Throughout this document, values are a machine-learned model's estimates of what the named functional would produce, not calculations or measurements. Some random noise has been added.

Density functional theory with estimated r2SCAN meta-GGA puts the interface segregation energy for the nitrogen interstitial at the interface of Ge (110) with an overlayer of Ti5Si3 (remark: an idealized interface) at about -3.2 eV.
Method: estimated r2SCAN+rVV10; property: interfacial work of separation (both surfaces relaxed, impurity retained by the one that binds it more strongly); structure: a layer of K (110) on a substrate of TiAl-terminated Ti3AlC (001) with a sheet density of 8.7e14 carbon atoms per cm² sandwiched between them (remark: this method has passed no lab check, and failed one on pairs that react); value: 0.4 J m-2.
Estimated relaxed separation work for Zn (0001) on β-gallia-type Ga2O3 (100) with a sheet density of 1.2e15 oxygen atoms per cm² between them (remark: this method failed a lab check: a work of adhesion's change between two substrates) (estimated r2SCAN+rVV10): about 0.60 J m-2.
Note that the estimated HSE06 hybrid DFT pairing energy (energy released on pairing) for neutral pair from neutral constituents for Ba on N's site next to interstitial N in Si2N2O (Cmc21) is 7.3 eV.
Checked the estimated r2SCAN meta-GGA work of separation (relaxed separated slabs minus the joined interface, per unit area, with the impurity on its preferred side) for W (110)/WSi2 (101) with 13.0 carbon atoms per square nanometre between film and substrate (remark: not checked against measurements) and got 2.5 J m-2.
With estimated r2SCAN+rVV10, the relaxed separation energy per unit area for a film of RuAl (110) on MoB (112) with 3.9 carbon atoms per square nanometre at the interface (remark: this method has passed no lab check, and failed one on pairs that react) is 4.2 J m-2.
Using estimated r2SCAN+rVV10, we find that the relaxed work of separation (impurity left on the energetically preferred surface) for NiAl (110) on TaB (111) with chlorine at a dose of 1.1e15 cm^-2 where the two meet (remark: this method has passed no lab check, and failed one on pairs that react) is 1.2 J m-2.
Entry for the Ru (0001)/LaAlO3 (10-14) stack with 11.5 silicon atoms per square nanometre between the layers (remark: not checked against measurements): estimated r2SCAN meta-GGA relaxed adhesion energy (work per area to split the interface, minimized over which surface keeps the impurity) = 1.5 J m-2.
